Output of a DFT surrogate for real and hypothetical materials (not first-principles results)

La<sub>2</sub>Ag<sub>4</sub>Zn<sub>3</sub>(001) surface in Fmmm, no. 69; ML-r²SCAN; work function 3.7 eV
V<sub>4</sub>Zn(20-1) surface in C2/m, no. 12; ML-r²SCAN; work function 4.0 eV
CaZrSe<sub>2</sub>(01-15) surface in R-3m, no. 166; ML-r²SCAN; work function 2.8 eV
HfZr4C5 in R-3m, (0001) surface; ML-r²SCAN; work function 3.3 eV
Ba<sub>3</sub>Pt<sub>4</sub>In<sub>4</sub>(001) surface in Immm, no. 71; ML-r²SCAN; work function 2.9 eV
Ba<sub>3</sub>Cu<sub>5</sub>Se<sub>5</sub>(010) surface in Imm2, no. 44; ML-r2SCAN+rVV10; work function 3.6 eV
OCr<sub>4</sub>(001) surface in I4/mmm, no. 139; ML-r²SCAN; work function 4.0 eV
FeZn<sub>3</sub>(100) surface in Pmmn, no. 59; ML-r²SCAN; work function 4.6 eV